Within ML-r²SCAN, Y2Pt3SnSi4 in #129 is found to have an interband ε2 at 0.75 eV of 33.8. Pd2Ga5Al in #55 was studied in ML-r²SCAN, where its interband ε2 at 0.75 eV equals 72. Cu3Au2Pt8 in #65 was studied in ML-r²SCAN, where its interband ε2 at 0.75 eV equals 86. Na4Sc7Al10Ir3 in P-3m1 was studied in ML-r²SCAN, where its interband ε2 at 0.75 eV equals 41.2.